{"compound": "YAl6Si2(010) surface", "space_group": "Pmm2, orthorhombic", "method": "ML-RPBE", "E_ads(H) from RPBE [eV]": -0.1}
{"compound": "amorphous Si53Ta39Al8 oxide", "method": "ML-r²SCAN", "remark": "a learned potential made the glass", "energy of formation [eV per atom]": -2.9}